A machine-learned model estimated all of the following values to approximate the stated functional; they are not calculations or measurements. Some random noise has been added.

Property: work of separation; system: Au(111)/TiO2-ended SrTiO3(001) (cubic perovskite structure) with Al impurities at 1.2e15 cm⁻² between film and substrate (remark: this method failed a lab check: a work of adhesion's change between two substrates); ML-predicted r2SCAN+rVV10 value: 1.4 J/m2.
Density functional theory with ML-predicted r2SCAN+rVV10 puts the work of separation (relaxed, with the impurity staying on whichever surface gives the lower energy) for the interface between Sn(100) and ζ-Fe2N-type W2C(111) containing 8.2 atoms/nm² of B (remark: this method has passed no lab check, and failed one on pairs that react) at 1.3 J/m2.
With exchange and correlation described by ML-predicted r2SCAN+rVV10, the work of separation (relaxed separated slabs minus the joined interface, per unit area, with the impurity on its preferred side) for the interface between Pb(111) and V-ended 211 MAX-type V2AlC(0001) containing H at a coverage of 1.11 ML (remark: this method has passed no lab check, and failed one on pairs that react) is about 1.1 J/m2.
Evaluating the interfacial work of separation for the CoAl(110)/baddeleyite-type ZrO2(-111) boundary decorated with O impurities at 1.1e15 cm⁻² (remark: this method failed a lab check: a work of adhesion's change between two substrates) with ML-predicted r2SCAN+rVV10 gives about 1.16 J/m².
The ML-predicted r2SCAN prediction for the work of separation (relaxed separated slabs minus the joined interface, per unit area, with the impurity on its preferred side) of the TiN(001)-on-NaCl(001) (rock salt structure) interface carrying a sheet density of 3.9e14 C atoms per cm² (remark: not checked against measurements) is about 0.31 J/m2.
Modelling Nb(110) on Ti-ended Ti5Si3(0001) (Mn5Si3 structure) with S at 1.11 monolayer coverage where the two meet (remark: this method has passed no lab check, and failed one on pairs that react) with ML-predicted r2SCAN+rVV10, one finds that the relaxed work of separation (cost per unit area of detaching the film, with the impurity on the more favourable face) is 3.2 J/m2.
At the ML-predicted r2SCAN level, the work of adhesion (energy per area to part the interface into relaxed surfaces, leaving the impurity where the energy is lower) for Cu(111) deposited over 2.1e14 atoms/cm² of S on TiSi-ended Mn5Si3-type Ti5Si3(0001) (remark: not checked against measurements) is 1.23 J/m2.
Note on an overlayer of Rh(111) on monazite-type LaPO4(010) with a sheet density of 7.0e14 Al atoms per cm² at the buried interface (remark: not checked against measurements): interfacial work of separation (both surfaces relaxed, impurity retained by the one that binds it more strongly) with ML-predicted r2SCAN is 0.62 J/m2.
For reference, the ML-predicted r2SCAN impurity-modified work of separation for the interface between Cu(001) and TaN-ended ε-Fe2N-type Ta2N(-12-11) containing 4.9 atoms of H per square nanometre (remark: not checked against measurements) is 2.4 J/m².
If ML-predicted r2SCAN+rVV10 is used for Fe2P-type Pd2Si(0001) coated with Ir(001), with 5.5 P atoms per square nanometre at the boundary (remark: this method has passed no lab check, and failed one on pairs that react), the resulting relaxed separation work (lower of the values for leaving the impurity on the film or on the substrate) is 2.3 J/m².
In ML-predicted r2SCAN, the relaxed separation energy per unit area associated with Ag(111) on ReB2(11-20) (rhenium diboride structure) with 4.7e14 S atoms per square centimetre trapped beneath the film (remark: not checked against measurements) is 0.51 J/m².
The ML-predicted r2SCAN result for the work of adhesion (energy per area to part the interface into relaxed surfaces, leaving the impurity where the energy is lower) of Sn(100) on FeB-type TiSi(001) with F at 11.3 atoms per nm² where the two meet (remark: not checked against measurements) is 0.3 J/m2.
